Estimates for ideal, clean interfaces

Crystal, Method, Remark, Work of separation W_sep [J m⁻²]
P6/mmm LaZn5(10-10) on I41/amd TaBO4(110), ML-predicted r2SCAN+rVV10, this method failed a lab check: work of separation, 1.67
ζ-Fe2N-type V2C(010) covered by cubic MgAu(110), ML-predicted r2SCAN+rVV10, -, 2.68
Cmcm ZrSi(111) on P-3m1 MgCl2(0001), ML-predicted r2SCAN+rVV10, this method failed a lab check: work of separation, 0.27
cubic pyrochlore Ca2Ta2O7(100) covered by fcc Cu(110), ML-predicted r2SCAN+rVV10, this method failed a lab check: work of separation, 0.87
Sc(0001) on scheelite-type CaMoO4(001), ML-predicted r2SCAN+rVV10, this method failed a lab check: a work of adhesion's change between two substrates, 3.3
ζ-Fe2N-type W2C(101) covered by cubic NiMnSb(111), ML-predicted r2SCAN+rVV10, -, 4.16
layered LiNbO2(0001) covered by orthorhombic V6Si5(010), ML-predicted r2SCAN+rVV10, this method failed a lab check: work of separation, 0.86
cubic YB12(100) covered by hexagonal ScB2(11-20), ML-predicted r2SCAN+rVV10, -, 4.54
tetragonal Ga2AsP(100) [zincblende (110)] covered by Cu3Au-type HfIr3(111), ML-predicted r2SCAN+rVV10, this method failed a lab check: work of separation, 2.91
I4mm Pb2ZrTiO6(110) [perovskite (100)] on P-4m2 InGaP2(001) [zincblende (100)], ML-predicted r2SCAN+rVV10, -, 1.32
cubic YIr2(100) covered by 3C-Ag(111), ML-predicted r2SCAN+rVV10, -, 2.54
Im-3m Li(110) on Fm-3m KCl(100), ML-predicted r2SCAN+rVV10, this method failed a lab check: work of separation, 0.2
Pm-3n Nb3Sn(110) on Fd-3m MgIn2S4(100), ML-predicted r2SCAN+rVV10, this method failed a lab check: work of separation, 3.15
tetragonal PdHg(101) covered by 3C-Ag(111), ML-predicted r2SCAN+rVV10, -, 2.29
cubic BeSe(110) covered by hexagonal Ru(10-10), ML-predicted r2SCAN+rVV10, this method failed a lab check: work of separation, 1.77
F-43m LiAlGe(110) on I-42d CuInSe2(110), ML-predicted r2SCAN+rVV10, -, 1.53